A fitted model's guesses (not first-principles results)

an ML model of a learned potential gives non-crystalline silicon aluminum tantalum oxide (Si₀.₅Al₀.₄₁Ta₀.₀₉O₁.₈₄) a density of 2.90 g/cm³.

ML-r2SCAN+rVV10 predicts that Zn(0001) on Sr-ended SrSnO3(010) (orthorhombic perovskite structure) (remark: this method failed a lab check) has a work of separation of 0.75 J/m².

ML-DFT-r2SCAN predicts that the KNaTa₂O₆ (110) surface (P4/mmm, tetragonal) (from the bulk band edges) has an ionization potential of 6.77 eV.

an ML model of the study of a defect (r2SCAN+rVV10, against HSE06's band edges) predicts that substitutional carbon on the arsenic site in AsS₂ (P2₁, monoclinic) (remark: further charges may be stable) has a defect's formation energy in mid-gap, under the growth that favours it of 2.21 eV.

ML-HSE06 + SOC predicts that the Ge/In₀.₁₈₇₅Al₀.₅Ga₀.₃₁₂₅As₀.₃₇₅P₀.₆₂₅ heterojunction (substrate: GaAs(001)) (remark: this method failed a lab check) has a hole barrier from the first layer into the second of 1.12 eV.

ML-DFT-r2SCAN predicts that WTc2Ru5 (Amm2) has a formation energy of -0.05 eV/atom.

ML-r2SCAN with HSE06 band edges predicts that substitutional antimony on the tin site in Ba₃Sn₂ (P4₃2₁2, tetragonal) (in the growth regime where the defect forms most readily) (remark: further charges may be stable) has a formation energy with Fermi level in mid gap of 0.47 eV.

ML-DFT-HSE06 gives SrLaYH₄F₄ (Pm, monoclinic) a predicted band gap of 4.51 eV.

ML-DFT-HSE06 gives MgCoRhSi (F-43m, cubic) a predicted band gap of 0.00 eV.

ML-r2SCAN+rVV10 gives Cr(110)/single-layer PtTe₂ a unrelaxed work of separation of 2.00 J/m².

ML-r2SCAN+rVV10 gives AlAuIn₂Te₂Se₂ (C2, monoclinic) a formation energy of -0.47 eV/atom.

ML-DFT-r2SCAN predicts that amorphous Al53Ba47 oxynitride with 46% N (remark: a learned potential made the glass) has a static dielectric constant of 14.6.

ML-r2SCAN+rVV10 gives non-crystalline S-Te-Ge (35 at.% Te and 12 at.% Ge, balance S) (remark: a learned potential made the glass) a formation energy of -0.01 eV/atom.

ML-r2SCAN+rVV10 predicts that I4122 CdAs2(100) on C2/m GaTe(20-1) (remark: this method failed a lab check) has a work of separation of 0.27 J/m².

ML-DFT-r2SCAN predicts that the largely disordered Hf₃Ni/ZrO₂ interface, with 2 interfacial O atoms per nm² (remark: a learned potential made the glass) has a unrelaxed work of separation of 4.55 J/m².

ML-DFT-r2SCAN gives Hf₆O₂Ta (P-31m, trigonal) a bulk modulus of 159 GPa.

ML-DFT-HSE06 predicts that LiCrB₂O₄(OH)₂ (C2/c, monoclinic) has an electronic permittivity of 3.26.

ML-DFT-r2SCAN gives amorphous Si63Nb19Zr13Co5 oxide (remark: a learned potential made the glass) a static dielectric constant of 7.05.

ML-r2SCAN with HSE06 band edges predicts that MoAl₅ on GaN(10-10) (remark: this method failed a lab check) has an electron barrier of 0.75 eV.

ML-DFT-r2SCAN predicts that Hf₃WN₆ (Pmn2₁, orthorhombic) has a shear modulus of 99 GPa.

ML-DFT-r2SCAN predicts that non-crystalline Ga-Ti-O (cation ratio Ga:Ti = 77:23) (remark: a learned potential made the glass) has a formation energy of -2.45 eV/atom.

ML-DFT-r2SCAN gives the a-SiO₂/a-HfO₂ heterostructure with a ternary oxide interlayer of 75 cation% Ti and 25 cation% Ge (remark: a learned potential made the glass; this method failed a lab check; the HfO2 is largely crystalline) a threshold shift of -0.081 V.

ML-DFT-r2SCAN predicts that Li₅TcN₄ (Pmmn, orthorhombic) (remark: without LO-TO splitting) has a highest zone-center phonon of 918 cm-1.

ML-r2SCAN+rVV10 with HSE06 band edges gives Bi₂MoO₆(100) deposited on CaSe(100) a valence offset (film less substrate) of -1.98 eV.